Surrogate-model predictions

Crystal; Functional; Remark; Work of separation [J/m²]
Fmmm Cs2P3(001) on Pnma GeSe(100); ML-predicted r2SCAN+rVV10; -; 0.22
cubic NiMnSb(111)/InSe(0001) (P-6m2); ML-predicted r2SCAN+rVV10; this method failed a lab check: work of separation; 1.41
hexagonal LaZn5(10-10)/tetragonal PbClF(001); ML-predicted r2SCAN+rVV10; this method failed a lab check: work of separation; 0.68
NaCl-type InTe(110)/monoclinic MoTe2(001); ML-predicted r2SCAN+rVV10; -; 0.38
Pm-3n Nb3Sn(111) on Fm-3m Au(111); ML-predicted r2SCAN+rVV10; -; 3.24
Fm-3m Cu(110) on I4/mmm Th2N2Te(101); ML-predicted r2SCAN+rVV10; this method failed a lab check: work of separation; 1.47
cubic Ca(110)/orthorhombic CrB(010); ML-predicted r2SCAN+rVV10; -; 2.27
Fm-3m Al(111) on Fm-3m Co(100); ML-predicted r2SCAN+rVV10; -; 4.29
orthorhombic KAuO2(010)/matlockite-type CaHBr(001); ML-predicted r2SCAN+rVV10; -; 0.11
tetragonal Mo2B(001)/monoclinic Bi2O3(10-1); ML-predicted r2SCAN+rVV10; this method failed a lab check: work of separation; 1.76
tetragonal Mn3Ga(001)/TaN(10-11) (P-62m); ML-predicted r2SCAN+rVV10; -; 3.26
tetragonal ZrSiS(001)/face-centered cubic Pt(100); ML-predicted r2SCAN+rVV10; -; 2.14
cubic TmAu(110)/orthorhombic OsP2(101); ML-predicted r2SCAN+rVV10; this method failed a lab check: work of separation; 3
Fm-3m GeTe(110) on P4/nmm AgLaOS(001); ML-predicted r2SCAN+rVV10; -; 0.98
tetragonal LuVO4(110)/orthorhombic AlGaN2(110) [wurtzite (10-10)]; ML-predicted r2SCAN+rVV10; -; 1.64
hexagonal Mg(10-10)/tetragonal SrCu2O2(100); ML-predicted r2SCAN+rVV10; this method failed a lab check: work of separation; 1.21
orthorhombic CoGe2(110)/orthorhombic Li2PdO2(001); ML-predicted r2SCAN+rVV10; this method failed a lab check: work of separation; 0.94
Fe(110)/B-terminated VB2(0001); ML-predicted r2SCAN+rVV10; this method has passed no lab check, and failed one on pairs that react; 5.06
hexagonal Cr2AlC(0001)/cubic PbSe(110); ML-predicted r2SCAN+rVV10; this method failed a lab check: work of separation; 2.34
L12 ThRh3(100)/D0a Cu3Al(001); ML-predicted r2SCAN+rVV10; -; 4.09
Fm-3m Ag(111) on Pnma LaBO3(100); ML-predicted r2SCAN+rVV10; this method failed a lab check: work of separation; 0.72
Ir(001)/WO3(010); ML-predicted r2SCAN+rVV10; this method failed a lab check: a work of adhesion's change between two substrates; 0.78
tetragonal Sn(110)/hexagonal Zr3Al3C5(0001); ML-predicted r2SCAN+rVV10; -; 1.84
B1 LaBi(100)/SiO2(100) (I-42d); ML-predicted r2SCAN+rVV10; this method failed a lab check: work of separation; 1.74
P6/mmm TaB2(10-12) on P-3m1 TiSe2(0001); ML-predicted r2SCAN+rVV10; -; 1.52
Im-3m Nb(110) on I4/mcm Ba3TiS5(001); ML-predicted r2SCAN+rVV10; this method failed a lab check: work of separation; 1.3
P4/nmm SnO(001) on Pnma BiCuS2(001); ML-predicted r2SCAN+rVV10; -; 0.31
I4/mmm ZrAl3(101) on Fm-3m NaCl(100); ML-predicted r2SCAN+rVV10; this method failed a lab check: work of separation; 0.31
rutile-type RuO2(100)/monoclinic BaBiO3(10-1); ML-predicted r2SCAN+rVV10; this method failed a lab check: work of separation; 1.69
I4/mcm Ta2B(211) on Pm-3m TiRe(110); ML-predicted r2SCAN+rVV10; -; 5.44
monoclinic Ni3Sn4(100)/cubic ZrRh3(110); ML-predicted r2SCAN+rVV10; -; 3.52
orthorhombic BiVO4(010)/scheelite-type CaWO4(001); ML-predicted r2SCAN+rVV10; -; 1.32